Q: What does ML-HSE06 give for NaTeBr4 (space group Cccm)?
A: The predicted band gap is 0.00 eV.

Task: estimate the ML-r2SCAN with HSE06 band edges result for ZrNi3 in contact with GaN(10-10) (remark: this method failed a lab check).
Answer: electron barrier 1.02 eV

Q: What does ML-r²SCAN give for the neutral Pd vacancy in Li6MgPd12 (space group No. 148) (Pd-rich)?
A: The defect formation energy is 0.71 eV.

Q: What does ML-r²SCAN give for amorphous silicon yttrium phosphorus oxynitride (Si0.71Y0.25P0.04O1.069N0.551) (remark: a learned potential made the glass)?
A: The static dielectric constant is 9.1.

Task: estimate the ML-r2SCAN+U and HSE06 result for ZnNiO2 (space group C2/m).
Answer: static permittivity 15.2

Task: estimate the ML-r2SCAN+U+rVV10 result for nickel(II) metaphosphate (space group No. 12).
Answer: shear modulus 50 GPa

Task: estimate the ML-r2SCAN+rVV10 result for P2Te (space group No. 12).
Answer: predicted band gap 0.00 eV

Q: What does ML-r2SCAN+rVV10 with HSE06 band edges give for an YGe(001)/MgO2H2(0001) Schottky contact (remark: this method failed a lab check)?
A: The electron barrier is 1.56 eV.

Task: estimate the ML-r2SCAN, quasi-harmonic to first order result for NiGaSn (space group No. 166).
Answer: mean linear thermal expansion at 300 K by r2SCAN 15.2 10⁻⁶/K

Q: What does ML-r2SCAN+rVV10 give for the S–O exchange defect in MoOS (space group No. 160) (charge: 0)?
A: The energy to exchange two nearby atoms is 0.59 eV.

Q: What does ML-r²SCAN give for a-Si0.42Ta0.31Y0.27Ox (remark: a learned potential made the glass)?
A: The predicted gap with tail states is 4.04 eV.

Q: What does ML-r2SCAN+rVV10 give for FrK2Ag3Sb2 (space group No. 166)?
A: The energy of formation is -0.42 eV/atom.